Estimates, from a fitted model

# ML-estimated fundamental gap [eV]; ML-estimated thermal conductivity k [W/(m K)]
RbTb2AgSe4 | 1.75, 1.11
Nd2B(PO4)3 | 7.45, 2.53
Cu1.95ZnGe0.37Si0.576Sn0.064Se4 | 1.63, 1.87
Sn0.08Pb0.92Te0.5Se0.35S0.15 | 0.24, 0.87
KLaSe4Si | 2.94, 0.95
V2AlO5 (vanadium aluminum oxide) | 0.78, 4.71
NaTmSe2 (sodium thulium selenide) | 3.18, 2.85
Rb1.56Ni4.4Ti3.6O16 (rubidium nickel titanium oxide) | 1.32, 3.07